melt-quenched amorphous Ga₀.₉Al₀.₁O₁.₅ | ML-r2SCAN+rVV10 (remark: a learned potential made the glass) | E_form -2.12 eV per atom
melt-quenched amorphous Si–N–H (32 at.% Si, 31 at.% N and 37 at.% H, 1.766 g/cm3) | ML-r2SCAN+rVV10 (remark: a learned potential made the glass) | E_form -0.57 eV per atom
amorphous V43B34La23 oxide | ML-r2SCAN+rVV10 (remark: a learned potential made the glass) | E_form -2.96 eV per atom
melt-quenched amorphous Sb₀.₃₅Se₀.₆₅ | ML-r2SCAN+rVV10 (remark: a learned potential made the glass) | E_form -0.15 eV per atom
amorphous S58Ta31Sn11 oxide | ML-r2SCAN+rVV10 (remark: a learned potential made the glass) | E_form -2.17 eV per atom
melt-quenched amorphous C₀.₅₈Se₀.₄₂ (2.722 g/cm3) | ML-r2SCAN+rVV10 (remark: a learned potential made the glass) | E_form 0.37 eV per atom
melt-quenched amorphous Ge₀.₂₄Te₀.₃₉Se₀.₁₃S₀.₂₄ | ML-r2SCAN+rVV10 (remark: a learned potential made the glass) | E_form -0.09 eV per atom
amorphous Al72Co17Zr11 oxide | ML-r2SCAN+rVV10 (remark: a learned potential made the glass) | E_form -3.09 eV per atom